Estimated by a model fitted to DFT

θ-Al2O3, Ba_Al-Mo_Al complex by estimated HSE06 => binding energy (attraction positive) for Ba_Al(-1) + Mo_Al(+2) → Ba_Al–Mo_Al(+1) 1.24 eV
cubic BAs (F-43m), Sc_B substitution paired with interstitial cobalt by ML-estimated HSE06 => neutral binding energy 0.31 eV
tetragonal SrTiO3, 1NN complex of substitutional La on the Ti site with one Ca atom in place of a host Ti atom by ML-estimated HSE06 => binding energy (positive if they attract) (Fermi level at mid-gap) -0.2 eV
cubic diamond (C), Bi_C-Zr_C complex by ML-estimated HSE06 => pair binding energy (Bi_C(+1) + Zr_C(+1) → Bi_C–Zr_C(+2)) 0.79 eV